Estimated by a model fitted to DFT

## cubic Rb2S(111)/trigonal SrMg2Bi2(10-11) interface
ML-predicted r2SCAN+rVV10 results
work of interfacial separation: 0.44 J m-2

## rhombohedral Zr3O(10-11)/trigonal Co2AlSi2(01-11) interface
ML-predicted r2SCAN+rVV10 results
work of interfacial separation: 3.22 J m-2